- Y3TlO6 (P-1), (1-10) surface: ML-r2SCAN+U ionization energy 5.97 eV
- (111)-oriented Ti4Zr4YGd7O28 surface (Pm): ML-DFT-r2SCAN ionization energy 6.39 eV
- (110)-oriented ZnAlSiTeSe surface (Cm): ML-DFT-r2SCAN ionization energy 5.31 eV
- (11-3)-oriented AuCs4H2Cl surface (P2/m): ML-r2SCAN+rVV10 ionization energy 3.43 eV
- (001)-oriented TiMg3O5 surface (C2/m): ML-r2SCAN+rVV10 ionization energy 6.22 eV
- (100)-oriented SnBa2S4 surface (C2/m): ML-r2SCAN+rVV10 ionization energy 5.12 eV
- (110)-oriented ReAlRb3KH14 surface (C2): ML-DFT-r2SCAN ionization energy 4.90 eV
- (112)-oriented TiCu2O4 surface (I41/a): ML-r2SCAN+U ionization energy 6.16 eV
- SmWO4Cl (C2/m), (001) surface: ML-DFT-r2SCAN (remark: 4f levels left out) ionization energy 8.54 eV
- (20-1)-oriented Ga2Ti2O7 surface (C2/m): ML-DFT-r2SCAN ionization energy 7.79 eV
- (010)-oriented InCdAsTe surface (Pmn21): ML-r2SCAN+rVV10 ionization energy 5.18 eV
- K3GaTe3 (P21/c), (110) surface: ML-DFT-r2SCAN ionization energy 4.20 eV
- manganese tetrafluoride (MnF4) (I41/a), (114) surface plane: ML-r2SCAN+U ionization energy 9.93 eV
- LiTiSCl3 (P-31m), (0001) surface: ML-r2SCAN+D4 ionization energy 7.09 eV
- (010)-oriented Na3GeTe3 surface (C2/m): ML-DFT-r2SCAN ionization energy 4.35 eV
- (011)-oriented TeMo2O8 surface (P2/c): ML-DFT-r2SCAN ionization energy 8.19 eV
- Sr5O8 (P4332), (110) surface: ML-r2SCAN+U ionization energy 3.55 eV
- (10-10)-oriented BeSrSiO4 surface (P63): ML-DFT-r2SCAN ionization energy 5.39 eV
- (010)-oriented WAc2O6 surface (Pmn21): ML-DFT-r2SCAN ionization energy 6.00 eV
- ThNF (R-3m), (10-17) surface: ML-r2SCAN+rVV10 ionization energy 4.37 eV
- (021)-oriented Cd4SiTe4 surface (P2221): ML-DFT-r2SCAN ionization energy 5.05 eV
- (110)-oriented ZrZnAs2 surface (Pna21): ML-DFT-r2SCAN ionization energy 5.14 eV
- (010)-oriented ZrHo2S5 surface (Pnma): ML-r2SCAN+rVV10 (remark: 4f levels left out) ionization energy 6.31 eV
- (001)-oriented Ta3La3N8 surface (Pc): ML-DFT-r2SCAN ionization energy 4.54 eV